Approximate values: calculated results with some random noise added.

Approximate r²SCAN (VASP, relaxed) dopant segregation energy referenced to the bulk for P substituting for Si in atomic layer 1 of the interface between amorphous Ti0.50(Si,Ge)0.50 and Si0.5Ge0.5 (site 1, coordinated by 2 Ti and 3 Si, sample 16): about -1.21 eV.
Turning to S substituting for Si in atomic plane 4 of the interface between amorphous Ti0.33(Si,Ge)0.67 and Si0.5Ge0.5 (site 1, coordinated by 1 Ge and 3 Si, sample 4), the approximate r²SCAN (Ansatz, on VASP's structure, k points: 4) dopant segregation energy referenced to the bulk amounts to about -0.48 eV.
Approximate r²SCAN (VASP, unrelaxed) puts the dopant segregation energy referenced to the bulk for Ga-doped a-Ti0.50Si0.50/Si contact sample 11 (dopant on Si site 1, layer 1, coordination: 3 Ti + 3 Si) at about -0.94 eV.
The dopant segregation energy referenced to the bulk that approximate r²SCAN (VASP, relaxed, force limit: 0.01) assigns to wide model 8 of the a-Ti0.50Si0.50/Si interface with S_Si in plane 4 (site 6, 4 Si in the first shell) is -1.2 eV.
The approximate r²SCAN (VASP, unrelaxed) number for the dopant segregation energy referenced to the bulk of As for Si in the film (site 8, with 9 Ti as neighbours) at a contact of amorphous Ti0.62(Si,Ge)0.38 on Si0.5Ge0.5, sample 2 is about -1.6 eV.
According to approximate r²SCAN (VASP, relaxed), the dopant segregation energy referenced to the bulk for Ga in a void of the film (site 1, with 1 Ti, 3 Ge and 1 Si as neighbours) at a contact of amorphous Ti0.50(Si,Ge)0.50 on Si0.5Ge0.5, sample 11 equals -0.09 eV.
Within approximate r²SCAN (Ansatz, unrelaxed, k points: 2), the dopant segregation energy referenced to the bulk for P for Si in the film (site 13, with 6 Ti and 1 Si as neighbours) at a contact of amorphous Ti0.50Si0.50 on Si, sample 8 comes to -1.49 eV.
In the approximate HSE06 (VASP, unrelaxed) description of P substituting for Si in plane 3 (site 1, 4 Si neighbors) at the a-Co0.50Si0.50/Si interface, sample 2, the dopant segregation energy referenced to the bulk is about -0.82 eV.
At the approximate r²SCAN (VASP, unrelaxed, k points: 2, spin orbit: False) level, the dopant segregation energy referenced to the bulk for As substituting for Si in plane 1 (site 1, 4 Si neighbors) at the a-Pt0.50Si0.50/Si interface, sample 1 is about -0.65 eV.
Note that the approximate r²SCAN (VASP, relaxed) dopant segregation energy referenced to the bulk for B substituting for Si in plane 3 (site 1, 4 Si neighbors) at the a-Ti0.50Si0.50/Si interface, sample 23 is -0.36 eV.
Our approximate r²SCAN (VASP, relaxed) estimate of the dopant segregation energy referenced to the bulk for substitutional Se on Ge site 4 of plane 4, with 3 Ge and 1 Si nearest neighbors, in sample 2 of an amorphous Ti0.50(Si,Ge)0.50 contact to Si0.5Ge0.5 is about -0.40 eV.
The dopant segregation energy referenced to the bulk for substitutional Ga on Ge site 4 of plane 4, with 2 Ge and 2 Si nearest neighbors, in sample 1 of an amorphous Ti0.50(Si,Ge)0.50 contact to Si0.5Ge0.5, according to approximate r²SCAN (VASP, relaxed), is -0.5 eV.
Using approximate r²SCAN (VASP, relaxed, force limit: 0.01), we find that the dopant segregation energy referenced to the bulk for S for Si in plane 4 (site 1, with 1 Ge and 3 Si as neighbours) at a contact of amorphous Ti0.33(Si,Ge)0.67 on Si0.5Ge0.5, sample 4 is -0.20 eV.
Density functional theory with approximate HSE06+SOC puts the dopant segregation energy referenced to the bulk for P for Si in plane 1 (site 3, with 4 Ti and 2 Si as neighbours) at a contact of amorphous Ti0.50Si0.50 on Si, sample 7 at about -1.37 eV.
In the case of In-doped a-Ti0.50Si0.50/Si contact sample 10 (dopant on Si site 1, layer 1, coordination: 1 Ti + 4 Si), the dopant segregation energy referenced to the bulk from approximate r²SCAN (VASP, relaxed, k points: 4, spin orbit: False) is -0.92 eV.
For a system consisting of In substituting for Si in plane 3 (site 1, 4 Si neighbors) at the a-Ti0.33Si0.67/Si interface, sample 2, the approximate HSE06+SOC dopant segregation energy referenced to the bulk is about -0.6 eV.
